Surrogate-model predictions

[ML-predicted hybrid DFT (HSE06)] HfO2 in #29, La_Hf–Cr_i complex: binding energy (positive if they attract) (Fermi level at mid-gap) = 0.66 eV
[surrogate hybrid DFT (HSE06)] 3C-SiC in F-43m, Al on Si's site next to As on C's site: binding energy (positive if they attract) (Al_Si(-1) + As_C(+1) → Al_Si–As_C(0)) = 0.56 eV
[estimated hybrid DFT (HSE06)] sapphire (Al2O3), C_Al–Fe_i complex: binding energy (positive if they attract) (C_Al(-1) + Fe_i(+1) → C_Al–Fe_i(0)) = 3.15 eV
[surrogate hybrid DFT (HSE06)] cubic Y2O3, Be_Y–Nb_Y complex (remark: shallow levels aren't counted): transition level above valence band (0/-1) = 4.45 eV
[ML-predicted hybrid DFT (HSE06)] h-BN in P63/mmc, Nb on B's site next to Si on B's site: binding energy (positive if they attract) (Nb_B(0) + Si_B(0) → Nb_B–Si_B(0)) = 1 eV
[ML-estimated hybrid DFT (HSE06)] GaN, Li_Ga–Y_Ga complex (remark: shallow levels aren't counted): transition level below conduction band (-1/-2) = 1.95 eV
[ML-hybrid DFT (HSE06)] Ge, K_i–N_i complex (remark: shallow levels aren't counted): transition level below conduction band (+2/+1) = 0.73 eV
[ML-hybrid DFT (HSE06)] C in Fd-3m, Sn on C's site next to interstitial Na: binding energy (positive if they attract) (Sn_C(0) + Na_i(+1) + 2 e⁻ → Sn_C–Na_i(-1)) = 0.46 eV
[ML-estimated hybrid DFT (HSE06)] α-quartz SiO2 in #154, F_i–Na_i complex (remark: shallow levels aren't counted): transition level above valence band (+1/0) = 0.89 eV
[surrogate hybrid DFT (HSE06)] β-Si3N4 in #176, Zn_Si–Zn_Si complex (remark: shallow levels aren't counted): transition level above valence band (0/-1) = 0.76 eV
[estimated hybrid DFT (HSE06)] ordered Hf0.5Zr0.5O2 in #7, Ba_Hf–V_O complex, long-range-ordered alloy: binding energy (positive if they attract) (Ba_Hf(0) + v_O(+2) → Ba_Hf–v_O(+2)) = 1.53 eV
[surrogate hybrid DFT (HSE06)] monoclinic ZrO2 in #14, Ge_Zr–W_Zr complex: binding energy (positive if they attract) (Fermi level at the conduction band's bottom) = -0.25 eV
[ML-estimated hybrid DFT (HSE06)] Si, C_i–Mn_i complex (remark: shallow levels aren't counted): transition level above valence band (0/-1) = 1.04 eV
[estimated hybrid DFT (HSE06)] AlN, Li_Al–V_Al complex: binding energy (positive if they attract) (Fermi level at the conduction band's bottom) = -2.38 eV
[surrogate hybrid DFT (HSE06)] rutile (TiO2), As_O–V_O complex (remark: shallow levels aren't counted): transition level above valence band (+3/+1) = 1.91 eV
[estimated hybrid DFT (HSE06)] GaSb, interstitial Lu (Lu_i) diffusion, charge state +3: migration barrier = 1.44 eV
[surrogate hybrid DFT (HSE06)] beta-Ga2O3 in C2/m, P on Ga's site next to Zr on Ga's site: binding energy (positive if they attract) (P_Ga(+2) + Zr_Ga(+1) → P_Ga–Zr_Ga(+3)) = -0.52 eV